| Crystal | Space group | Case | Theory | Workfunction [eV] |
|---|---|---|---|---|
| cubic ZnSc3C | Pm-3m | (100) surface | ML-r²SCAN | 3.29 |
| orthorhombic V2LaO5 | Pbam | (100) surface | ML-r²SCAN | 3.39 |
| orthorhombic InZrMg | Amm2 | (120) surface | ML-GGA-PBEsol | 3.97 |
| monoclinic AlPt2Y2 | C2/c | (310) surface | ML-r²SCAN | 3.61 |